ML-r2SCAN predicts that Sc4RhPd2Ga [P4bm] has an E_f of -0.87 eV per atom. ML-r²SCAN+U predicts that Ac₂O₆Pu [Pnnm, #58] has an E_f of -3.34 eV per atom. ML-r²SCAN+rVV10 predicts that VGaSb3 [P4/nmm] has an E_f of -0.03 eV per atom. ML-r2SCAN gives Be₂Ir₃Pd₃ [Cmcm, #63] an E_f of -0.23 eV per atom. ML-r2SCAN gives NaSc3GeSb3O8 [P1] an E_f of -2.44 eV per atom. ML-r2SCAN predicts that Co₁₃Te₄V₁₃ [Pmn2₁, #31] has an E_f of -0.14 eV per atom. ML-r²SCAN+rVV10 predicts that Ga₂La₆NO [Fm3̄m, #225] has an E_f of -1.30 eV per atom. ML-HSEsol gives CaMgO₃S₃Sn₂ [R3c, #161] an E_f of -1.65 eV per atom.